PtSn2 on Ge(001); ML-r²SCAN; interface energy 0.72 J/m²
film of ScB$_{12}$ on Si(100); ML-r²SCAN; interface energy 1.49 J/m²
ZrCr2 on CdSe(10-10); ML-r²SCAN; interface energy -0.01 J/m²
film of TiH$_2$ on ZnO(10$\bar{1}$0); ML-r²SCAN; interface energy -1.37 J/m²
film of Mo$_5$Si$_3$ on In$_2$AsP(001); ML-r²SCAN; interface energy 1.25 J/m²
film of Ti$_3$AlC$_2$ on Si(110); ML-r²SCAN; interface energy -0.94 J/m²
film of TiZn$_2$ on CdZnTe$_2$(001); ML-r²SCAN; interface energy 0.72 J/m²
AuSb2 on GaP(001); ML-r²SCAN; interface energy 0.81 J/m²
film of Ti$_2$Ga$_3$ on GaSb(100); ML-r²SCAN; interface energy 1.00 J/m²
film of Ti$_2$Pd$_3$ on Si(110), with Li segregation; ML-r²SCAN; interface energy -0.05 J/m²
TiTe on ZnS(110); ML-r²SCAN; interface energy -0.38 J/m²
film of Ti$_5$Ge$_3$ on GaAs(110); ML-r²SCAN; interface energy 0.56 J/m²
film of CaSn$_3$ on Ga$_2$AsP(110); ML-r²SCAN; interface energy 0.22 J/m²
film of Tb on Cd$_2$SeTe(110); ML-r²SCAN; interface energy -2.77 J/m²
Zr2Si on CdS(0001); ML-r²SCAN; interface energy -0.77 J/m²
film of NiAl on ZnSe(001); ML-r²SCAN; interface energy 1.28 J/m²
film of CoSn$_2$ on AlGaN$_2$(000$\bar{1}$); ML-r²SCAN; interface energy 1.76 J/m²
Mo on AlAs(110); ML-r²SCAN; interface energy 1.52 J/m²
film of VPt$_3$ on diamond(111); ML-r²SCAN; interface energy 3.60 J/m²
film of LuB$_2$ on AlGaN$_2$(0001); ML-r²SCAN; interface energy -0.15 J/m²
RuAl on AlN(000-1); ML-r²SCAN; interface energy 2.61 J/m²
film of MoB on Ga$_2$AsP(001); ML-r²SCAN; interface energy 1.85 J/m²
film of Ti$_3$AlC$_2$ on 4H-SiC(000$\bar{1}$); ML-r²SCAN; interface energy -1.53 J/m²
TaC on Ge(001); ML-r²SCAN; interface energy 1.48 J/m²
film of Sc$_3$CoC$_4$ on GaSb(110); ML-r²SCAN; interface energy 0.18 J/m²
film of TiPdGe on Si(100), with Zr segregation; ML-r²SCAN; interface energy 0.44 J/m²
film of MoNi$_3$ on O-terminated diamond(111); ML-r²SCAN; interface energy -2.23 J/m²
Sr on InAlP2(110); ML-r²SCAN; interface energy -1.96 J/m²
film of Co$_2$Si on Si(110), with Y segregation; ML-r²SCAN; interface energy 0.10 J/m²
film of Pd on ZnO(000$\bar{1}$); ML-r²SCAN; interface energy 1.36 J/m²
Pd2Si on InGaAs2(110); ML-r²SCAN; interface energy 0.85 J/m²
film of NbNi$_3$ on AlGaN$_2$(10$\bar{1}$0); ML-r²SCAN; interface energy 1.67 J/m²